# Machine-learning estimates for real and hypothetical materials (not first-principles results)

We ran ML-r2SCAN on Zr₉ZnO₃ (Cmcm) and found that its cohesive energy is 6.08 eV/atom.
We ran ML-r2SCAN on SrLaAl₁₆Ir₂Pt₂ (Pm) and found that its interband ε2 (5 eV) is 8.32.